Estimates from a network trained on simulations for real and hypothetical materials

GaSb0.25As0.75–In0.6875Ga0.3125As0.125P0.875 heterointerface (substrate: GaAs(110)) by ML-HSE06 + SOC (remark: this method failed a lab check) => conduction band offset of In0.6875Ga0.3125As0.125P0.875 with respect to GaAs0.75Sb0.25 -0.07 eV
GaN–amorphous Al0.5Zr0.5N1.17 interface by ML-r2SCAN with hybrid band edges (remark: a learned potential made the glass; this method failed a lab check) => conduction-band offset ΔEc (barrier for electrons) 0.34 eV
cadmium zinc beryllium sulfide (Cd3ZnBe2S6) [I-42d] by ML-r2SCAN+rVV10 => predicted band gap 2.64 eV
film of cubic AlP (110) on orthorhombic Ag2BaSnSe4 (001) by ML-r2SCAN+rVV10 with HSE06 band edges => valence band offset of AlP with respect to Ag2BaSnSe4 -1.29 eV
intermetallic Hf21Zn14Sn9Pd [P-4m2] by ML-r2SCAN meta-GGA => plasma frequency 2.33 eV
Cu, isolated Ga solute atom by ML-r2SCAN meta-GGA => heat of solution with respect to the pure elemental solute -0.45 eV
GaAgSiTe4 [I-4], Ga-on-Si antisite (GaSi) by ML-r2SCAN with HSE06 band edges (remark: further charges may be stable) => E(0/-) - E_VBM 0.06 eV
SrCuZn2 [Cmcm] by ML-r2SCAN meta-GGA (remark: without LO-TO splitting) => maximum zone-center phonon frequency (no LO-TO splitting) 196 1/cm